Surrogate-model predictions

trigonal silicon(IV) oxide (#154), tellurium interstitial migration, α-quartz, q=+2 / estimated r²SCAN / migration barrier: 0.61 eV
TiC (Fm-3m), Mg migration by the vacancy mechanism, rock-salt, on Ti's site, paired with a vacancy of Ti / ML-predicted r²SCAN / migration barrier: 4.88 eV
orthorhombic yttrium(III) fluoride (#62), tantalum interstitial migration, orthorhombic, q=+5 / ML-estimated HSE / migration barrier: 2.6 eV
orthorhombic disilicon dinitride oxide (#36), nitrogen-vacancy-assisted migration of nitrogen-site tellurium, orthorhombic, q=+2 / ML-estimated r²SCAN / migration barrier: 4.37 eV
cubic elemental silicon (#227), zirconium interstitial migration, diamond-cubic, q=0 / surrogate r²SCAN / migration barrier: 2.22 eV
hexagonal zinc monoxide (#186), silicon interstitial migration, wurtzite, q=+2 / surrogate r²SCAN / migration barrier: 0.98 eV
rhombohedral aluminum(III) oxide (#167), oxygen-vacancy-assisted migration of oxygen-site tellurium, corundum, q=+2 / ML-estimated r²SCAN / migration barrier: 3.24 eV
tetragonal zirconium(IV) silicate (#141), rhenium interstitial migration, zircon-type, q=+2 / ML-r²SCAN / migration barrier: 1.29 eV
cubic germanium (#227), potassium interstitial migration, diamond-cubic, q=+1 / ML-r²SCAN / migration barrier: 1.26 eV
cubic diindium trioxide (#206), ruthenium interstitial migration, bixbyite, q=+3 / ML-HSE / migration barrier: 1.79 eV
GeO2 (P42/mnm), Ga migration by the interstitial mechanism, rutile, charge +1 / estimated HSE / migration barrier: 0.54 eV
hexagonal gallium mononitride (#186), iodine interstitial migration, wurtzite, q=+1 / ML-predicted HSE / migration barrier: 1.23 eV
cubic magnesium monoxide (#225), platinum interstitial migration, rock-salt, q=+2 / ML-predicted r²SCAN / migration barrier: 1.19 eV
tetragonal tin(IV) oxide (#136), nitrogen interstitial migration, rutile, q=+5 / estimated r²SCAN / migration barrier: 1 eV
WS2 (P63/mmc), Cd migration by the interstitial mechanism, bulk 2H, charge +2 / ML-predicted HSE / migration barrier: 0.71 eV
SrTiO3 (I4/mcm), F migration by the interstitial mechanism, tetragonal, charge -1 / ML-estimated r²SCAN / migration barrier: 0.92 eV
cubic gold (#225), fluorine interstitial migration, fcc / ML-r²SCAN / migration barrier: 0.34 eV
ZnTe (F-43m), P migration by the interstitial mechanism, zinc-blende, charge +3 / surrogate r²SCAN / migration barrier: 1.05 eV